Estimates for ideal, clean interfaces

Q: What does ML-estimated r2SCAN+rVV10 give for P-43m Cu3TaSe4(100) on P21/m ZrSe3(001)?
A: The interface separation energy is 0.46 J/m2.

Task: estimate the ML-estimated r2SCAN+rVV10 result for P-6m2 MoC(11-20) on Pm-3m YZn(110).
Answer: interface separation energy 3.83 J/m2

Task: estimate the ML-estimated r2SCAN+rVV10 result for rhombohedral KTbS2(0001) covered by hcp Er(10-11) (remark: this method failed a lab check: work of separation).
Answer: interface separation energy 0.29 J/m2

Q: What does ML-estimated r2SCAN+rVV10 give for thortveitite-type In2Si2O7(110) covered by WC-type MoP(10-10) (remark: this method failed a lab check: work of separation)?
A: The interface separation energy is 0.85 J/m2.